Learned estimates of DFT results for materials that may not exist

Calculations on Ru$_2$AgGa$_5$Sc$_{10}$ (#121) with ML-DFT-r2SCAN yield a plasma energy of 1.22 eV.

With ML-DFT-r2SCAN, we obtain for YPd4P2 (P42/mnm) a plasma energy of 3.48 eV.

With ML-DFT-r2SCAN, we obtain for Sn$_2$Pd$_2$Mg$_2$Ca (#166) a plasma energy of 5.03 eV.

Calculations on IrY$_5$S$_4$ (#139) with ML-DFT-r2SCAN yield a plasma energy of 3.94 eV.

Calculations on BiSc$_3$N (#2) with ML-DFT-r2SCAN yield a plasma energy of 2.14 eV.

With ML-DFT-r2SCAN, we obtain for PdPaC (#156) a plasma energy of 3.76 eV.

With ML-DFT-r2SCAN, we obtain for Ba2Zn12Pt7 (P-6) a plasma energy of 3.79 eV.

Calculations on Ca3Mg2ZrIn6 (Fm-3m) with ML-DFT-r2SCAN yield a plasma energy of 4.19 eV.

With ML-DFT-r2SCAN, we obtain for AlTa$_8$Ge$_2$ (#71) a plasma energy of 3.00 eV.

With ML-DFT-r2SCAN, we obtain for GaNi$_2$Ba$_2$ (#15) a plasma energy of 2.15 eV.

Calculations on Pb$_9$Rh$_6$In$_8$ZnLa (#123) with ML-DFT-r2SCAN yield a plasma energy of 3.32 eV.

Calculations on SnRuFeTi (#216) with ML-DFT-r2SCAN yield a plasma energy of 0.87 eV.